Rough figures, taken from calculations and perturbed at random.

The partitioning energy (bulk In0.25Ga0.75As minus bulk GaAs) that approximate r²SCAN assigns to Cd in place of Ga or In at the interface of In0.25Ga0.75As on GaAs(001) (1.56×10¹⁴ per cm²) is -0.20 eV.
The predicted valence-band offset (In0.3125Al0.1875Ga0.5N minus In0.125Ga0.875N) for In0.3125Al0.1875Ga0.5N/In0.125Ga0.875N on In0.125Ga0.875N(0001) (remark: this method failed a lab check: barrier for holes), using approximate HSE06 with spin–orbit coupling, is 0.16 eV.
The approximate r²SCAN+rVV10 with HSE06 band edges data give the valence-band offset (MoTe2 minus WSSe) for a WSSe/MoTe2 heterobilayer (remark: this method failed a lab check: barrier for holes) as 0.22 eV.
Approximate HSE06 with spin–orbit coupling conduction-band offset (GaP minus In0.4375Ga0.5625P) for the Ga0.5625In0.4375P/GaP heterojunction grown on GaP(001): about 0.10 eV.
Approximate HSE06 puts the binding energy Eb for neutral defects (isolated defects minus complex) for the aluminum–lanthanum complex (Al_Si–La_Zr) in ZrSiO4 (I41/amd) at about -0.26 eV.
Question: For the boron–carbon complex (B_C–C_i) in C (Fd-3m), what is the (0/-) CTL below the CBM in approximate HSE06? Answer: 3.16 eV.
The approximate r²SCAN (VASP, relaxed, k points: 4) result for the E_seg (bulk → site) of a-Zr0.50Si0.50/Si (contact sample 1, dopant: As_Si, plane 4, site 1, NN: 4 Si) is -0.65 eV.
The value we adopt for the approximate r²SCAN+rVV10 work of separation without relaxation of monolayer WSSe (S side down) on an Ag (111) electrode is about 0.97 J m-2.
Our approximate HSE06 with spin–orbit coupling estimate of the valence-band offset (In0.3125Ga0.6875P minus Zn0.875Mg0.125Se) for In0.3125Ga0.6875P/Zn0.875Mg0.125Se on In0.3125Ga0.6875P(110) is about 0.7 eV.
For the E_seg,min of the Sb impurity in Ni at T = 600 K, approximate r²SCAN yields about -0.81 eV.
The migration barrier in the (0 0 1) plane obtained with approximate r²SCAN for In migration by the interstitial mechanism in LaAlO3 (R-3c, rhombohedral, charge +1) (remark: r2SCAN's barrier changed by -0.31 eV from the smaller supercell to the larger, so it may not be converged in the cell's size) is 0.7 eV.
The approximate HSE06 (Ansatz, unrelaxed) value of the electron Schottky barrier shift ΔφBn for substitutional P on Si site 3 (1 Ge and 3 Si neighbours) in plane 5 of the a-Ti0.50(Si,Ge)0.50/Si0.5Ge0.5 contact (wide sample 3) is -0.5 eV.
We report the approximate r²SCAN diffusion activation energy for V_Rh-mediated Ni_Rh diffusion in Rh as 2.6 eV.
In the approximate r²SCAN description of bismuth substituted for arsenic or phosphorus at the interface between In0.5Ga0.5P and the GaAs(001) substrate (1.56·10¹⁴ at./cm²), the partitioning energy (bulk In0.5Ga0.5P minus bulk GaAs) is 0.03 eV.
The approximate HSE06 data give the binding energy Eb for neutral defects (isolated defects minus complex) for the nitrogen–scandium complex (N_O–Sc_Hf) in HfZrO4 (Pc, ordered alloy) as 1.83 eV.
Approximate r²SCAN | interstitial phosphorus diffusion in rutile SnO2 (+5 charge state) (remark: r2SCAN's barrier changed by +0.60 eV from the smaller supercell to the larger, so it may not be converged in the cell's size) | migration barrier along [0 0 1] | 1.40 eV
